At the ML-r2SCAN level, a neutral N vacancy in ZnIn3N4 (P-43m) (N-rich) shows an E_f of -0.33 eV.
According to ML-r2SCAN+rVV10, a neutral Li vacancy in LiMg6GaTe8 (F-43m) (Li-rich) has an E_f of 2.68 eV.
At the ML-r2SCAN level, a neutral Rh vacancy in Pd2RhSn (Fm-3m) (Rh-rich) shows an E_f of 0.29 eV.
According to ML-r2SCAN, a neutral N vacancy in Mg2GaN (Pnma) (N-rich) has an E_f of 2.39 eV.
According to ML-r2SCAN, a neutral missing Ti atom in Sn2TiZr (Pbam) (Ti-rich conditions) has an E_f of 1.52 eV.
At the ML-r2SCAN level, a neutral B vacancy in Na23B6 (Fm-3m) (B-rich) shows an E_f of 0.71 eV.
According to ML-r2SCAN, a neutral Co vacancy in Mn2Co3Si (P-3m1) (Co-rich) has an E_f of 1.70 eV.
According to ML-r2SCAN+rVV10, a neutral missing Mo atom in Mo2O8Si (P-3m1) (Mo-rich conditions) has an E_f of 11.86 eV.